amorphous Al₀.₅₂Si₀.₃₇Ca₀.₁₁OxNy (N/(N+O) = 0.5) was studied in ML-r2SCAN+rVV10 (remark: a learned potential made the glass), where its formation energy equals -2.17 eV/atom.
amorphous Ni58Nb26La16 was studied in ML-r²SCAN (remark: a learned potential made the glass), where its formation energy equals -0.10 eV/atom.
amorphous Ge₀.₇₇Al₀.₂₃O₁.₈₈₅ was studied in ML-r2SCAN+rVV10 (remark: a learned potential made the glass), where its formation energy equals -2.00 eV/atom.
amorphous Si52S48 oxide was studied in ML-r2SCAN+rVV10 (remark: a learned potential made the glass), where its formation energy equals -2.32 eV/atom.
amorphous Ge70Zn19Mg11 oxide was studied in ML-r2SCAN+rVV10 (remark: a learned potential made the glass), where its formation energy equals -1.82 eV/atom.
amorphous S₅₅Sn₁₃Te₃₂ was studied in ML-r2SCAN+rVV10 (remark: a learned potential made the glass), where its formation energy equals -0.04 eV/atom.
Within ML-r2SCAN+rVV10, amorphous Si₀.₆₈Ca₀.₃₂OxNy (N/(N+O) = 0.17) (remark: a learned potential made the glass) is found to have a formation energy of -2.78 eV/atom.
Within ML-r2SCAN+rVV10, amorphous Pb₀.₄₃Si₀.₃₃La₀.₁₇W₀.₀₇O₁.₅₅₅ (remark: a learned potential made the glass) is found to have a formation energy of -2.52 eV/atom.
Within ML-r2SCAN+rVV10, amorphous As₂₉Ge₂₃S₂₇Se₂₁ (remark: a learned potential made the glass) is found to have a formation energy of -0.12 eV/atom.
amorphous Na₁₅W₈₅ was studied in ML-r²SCAN (remark: a learned potential made the glass), where its formation energy equals 0.57 eV/atom.
Within ML-r2SCAN+rVV10, amorphous Zn₀.₇₉Ge₀.₂₁OxNy (N/(N+O) = 0.13) (remark: a learned potential made the glass) is found to have a formation energy of -1.45 eV/atom.
amorphous Fe64Ta23Al13 was studied in ML-r²SCAN (remark: a learned potential made the glass), where its formation energy equals 0.07 eV/atom.
amorphous Si₀.₄₈Sr₀.₄₅B₀.₀₇OxNy (N/(N+O) = 0.43) was studied in ML-r2SCAN+rVV10 (remark: a learned potential made the glass), where its formation energy equals -2.31 eV/atom.
amorphous Sn₀.₇₅Te₀.₂Zn₀.₀₅O₁.₉₅ was studied in ML-r2SCAN+rVV10 (remark: a learned potential made the glass), where its formation energy equals -1.64 eV/atom.
Within ML-r²SCAN, amorphous Al₁₄Co₆₇Hf₁₉ (remark: a learned potential made the glass) is found to have a formation energy of -0.13 eV/atom.
amorphous Ni74Al16Si10 oxynitride with 50% N was studied in ML-r2SCAN+rVV10 (remark: a learned potential made the glass), where its formation energy equals -1.05 eV/atom.
Within ML-r²SCAN, amorphous Mo₅₈W₄₂ (remark: a learned potential made the glass) is found to have a formation energy of 0.38 eV/atom.
Within ML-r2SCAN+rVV10, amorphous As₃₁Ba₂₇S₂₂Se₂₀ (remark: a learned potential made the glass) is found to have a formation energy of -0.96 eV/atom.
amorphous B₁₆Fe₇₃P₁₁ was studied in ML-r²SCAN (remark: a learned potential made the glass), where its formation energy equals -0.06 eV/atom.
amorphous Co₄₁Fe₁₄Ni₂₇Zr₁₈ was studied in ML-r²SCAN (remark: a learned potential made the glass), where its formation energy equals -0.08 eV/atom.
amorphous Al₀.₃₉Zr₀.₃₈La₀.₂₃O₁.₆₉ was studied in ML-r2SCAN+rVV10 (remark: a learned potential made the glass), where its formation energy equals -3.55 eV/atom.
amorphous S₂₂Te₇₈ was studied in ML-r2SCAN+rVV10 (remark: a learned potential made the glass), where its formation energy equals 0.13 eV/atom.
amorphous S₆₉Si₂₀Te₁₁ was studied in ML-r2SCAN+rVV10 (remark: a learned potential made the glass), where its formation energy equals -0.34 eV/atom.
amorphous Fe₉₁Nb₉ was studied in ML-r²SCAN (remark: a learned potential made the glass), where its formation energy equals 0.14 eV/atom.